Within ML-r2SCAN, Nb2Ni3Mn [P63/mmc] is found to have a plasma energy of 2.16 eV. Within ML-r2SCAN, the (110) surface plane of GeIr2O6 [P21/c] is found to have a work function φ of 6.45 eV. Fm-3m Cs2TeCl6(111) deposited on P42/mnm MgF2(100) was studied in ML-r2SCAN+rVV10 with HSE06 band edges, where its valence band discontinuity ΔE_v (positive if higher in the film) equals 4.43 eV. Within ML-r2SCAN, a neutral V_Co center in Fe3Co [Pm-3n] (under cobalt-rich conditions) is found to have a formation energy E_f of 2.49 eV. bilayer MnSb2F12 was studied in ML-r2SCAN+rVV10 (remark: this method failed a lab check), where its W_sep equals 0.279 J m-2. Within ML-r2SCAN+rVV10 on a learned potential's paths, H diffusion via vacancies in Gd(SH)3 [P63/m] (ion charge: 2, path: the easiest) is found to have an E_m of 0.49 eV. Within ML-r2SCAN+rVV10, O4H5N9Zn [P21/c] is found to have a shear modulus μ of 12.5 GPa. Within ML-r2SCAN, the (001) surface plane of Sc6CN2 [C2/m] is found to have a work function φ of 4.11 eV. Within ML-r2SCAN with HSE06 band edges, a Br_O center in silicon(IV) oxide [I-42d] (remark: further charges may be stable) is found to have a (0/+) donor level above the valence band of 5.06 eV. Within ML-r2SCAN, quasi-harmonic to first order, Al6Dy [R-3m] is found to have a direction-averaged linear expansion coefficient α_L(300 K) computed with the r2SCAN functional of 14.2 ×10⁻⁶ K⁻¹. Within ML-r2SCAN+rVV10 with HSE06 band edges, a N_Nb center in Cu3NbTe4 [P-43m] (defect formation energy minimized over growth conditions) (remark: further charges may be stable) is found to have an E_form (E_F at midgap) of 3.08 eV. Fr2TlScBr6 [Fm-3m] was studied in ML-r2SCAN+rVV10, where its predicted bandgap energy equals 3.23 eV.